Estimates, from a fitted model

For each compound: ML-estimated E_g [eV]; ML-estimated bulk modulus [GPa]
EuV₀.₉₈Mn₀.₀₂O₄, 3.24 121
OsSi₃.₃P₀.₇ (#2), 1.04 174
Ag₂MoSe₄ (#121), 1.33 18.9
Tl₂Ge(AsS₃)₂, 1.98 22.5
K₂Ge(AsS₃)₂, 2.13 18.7
Li₂AgYF₆ (#225), 5.59 63
Mo₄Pt₃Se₅S₉, 1.09 41.3
AlYTe₃, 1.41 26.0
Ag₂MgIn₀.₃Tl₀.₇F₇, 3.36 64
BOCl₃, 4.03 8.4
La₀.₉₄As₀.₀₆F₃, 7.70 90
KBeSnI₃Br₂, 2.77 11.9
CoTa₂NO₅, 2.25 196
AlAgHg₂O₄, 2.16 93
Y0.3Al0.7H1.92, 2.44 43.9
Fe₃P₂Se₈, 1.04 33.5
Sb₁.₉Sc₀.₁Te₃, 0.32 35.9
S₀.₀₁Te₀.₉₉, 0.37 19.3
ZrIrSb₀.₉₅Ge₀.₀₅, 1.89 158
HfAg₂Te₃, 0.51 36.7
CaLaClO₂, 5.46 77
Ba0.8Sr0.2MnGe, 0.35 37.3
La₀.₃Bi₁.₇S₃, 0.90 48.0
Ba₀.₀₂Sr₀.₉₈O, 5.63 91